A fitted model's guesses for known or invented materials:

ML-r2SCAN with spin–orbit coupling run on Na4MgP2 [R-3m] finished: r²SCAN bandgap including SOC = 1.35 eV
ML-r2SCAN with spin–orbit coupling run on BaGd4BiIO11 [P-1] finished: r²SCAN bandgap including SOC = 2.45 eV
ML-r2SCAN with spin–orbit coupling run on BaRbBr3 [Pm-3m, no. 221] finished: r²SCAN bandgap including SOC = 4.37 eV
ML-r2SCAN with spin–orbit coupling run on BiCuO2 [P63/mmc] finished: r²SCAN bandgap including SOC = 0.54 eV